Output of a DFT surrogate for possibly hypothetical materials:

[ML-r2SCAN+rVV10] glassy 59HfO2·27ZrO2·14SiO2 (remark: a learned potential made the glass): E = 134 GPa
[ML-r2SCAN+rVV10] glassy 83TeO2·14ZnO·3GeO2 (remark: a learned potential made the glass): E = 46.1 GPa